Approximate values: calculated results with some random noise added.

Approximate r2SCAN meta-GGA puts the 3D migration energy E_m (upper bound) for vanadium hopping between interstitial positions in aluminum nitride (doubly positive, unpaired electrons: 3) (remark: r2SCAN's barrier changed by +0.47 eV from the smaller supercell to the larger, so it may not be converged in the cell's size) at 2.42 eV.
The table lists the approximate r2SCAN meta-GGA 3D migration energy E_m (upper bound) for diffusion of Ga-site Hf via Ga vacancies in gallium nitride (doubly negative) as 2.6 eV.
Note on F migration by the vacancy mechanism in BeO (P63mc, wurtzite, on O's site, paired with a vacancy of O, charge +3) (remark: The guest and the vacancy have formal charges of one sign, so they may repel, and be kept together only by the definition): 3D migration energy E_m (upper bound) with approximate r2SCAN meta-GGA is 2.85 eV.
Estimated two-dimensional migration barrier ΔE_m in the (0 1 0) plane (upper limit) for Ag hopping between interstitial positions in ordered ferroelectric Hf0.5Zr0.5O2 (doubly positive, unpaired electrons: 1) (approximate r2SCAN meta-GGA): 2.02 eV.
Based on approximate r2SCAN meta-GGA, the 3D migration energy E_m (upper bound) for Mg hopping between interstitial positions in polar orthorhombic hafnium oxide (doubly positive) is estimated at about 3.37 eV.
With exchange and correlation described by approximate r2SCAN meta-GGA, the two-dimensional migration barrier ΔE_m in the (0 1 0) plane (upper limit) for Cr hopping between interstitial positions in ordered ferroelectric Hf0.5Zr0.5O2 (net charge 0, unpaired electrons: 2) (remark: If the spin changes on the way, to 4 unpaired electrons, the barrier in r2SCAN could be as low as 1.94 eV; If the spin changes on the way, to 4 unpaired electrons, the barrier in HSE06 could be as low as 1.79 eV) is 2.82 eV.
Checked the approximate r2SCAN meta-GGA 3D migration energy E_m (upper bound) for Si hopping between interstitial positions in rutile germanium dioxide (net charge +4) and got about 1.59 eV.
If you need the 3D migration energy E_m (upper bound) for Ru hopping between interstitial positions in 4H-silicon carbide (doubly positive), approximate r2SCAN meta-GGA gives about 4.2 eV.
For a system consisting of vanadium hopping between interstitial positions in hexagonal lanthanum oxide (net charge +5) (remark: The lowest form's or the saddle's largest moves, in the smaller cell and then in HSE06, add up to over 0.8 Å, so HSE06's value is less sure), the approximate r2SCAN meta-GGA 3D migration energy E_m (upper bound) is 2.93 eV.
With exchange and correlation described by approximate r2SCAN meta-GGA, the two-dimensional migration barrier ΔE_m in the (0 1 0) plane (upper limit) for Au hopping between interstitial positions in polar orthorhombic hafnium oxide (singly negative) (remark: In r2SCAN a form with the displaced host atom further from the guest, or the host further rearranged, lies up to 0.1 eV below the lowest compact form) is about 1.5 eV.
For reference, the approximate r2SCAN meta-GGA 3D migration energy E_m (upper bound) for N migration by the vacancy mechanism in HfSiO4 (I41/amd, zircon-type, on O's site, paired with a vacancy of O, charge +1) (remark: In r2SCAN a form with the empty site further from the guest, or the host further rearranged, lies up to 0.4 eV below the lowest compact form) is 2.5 eV.
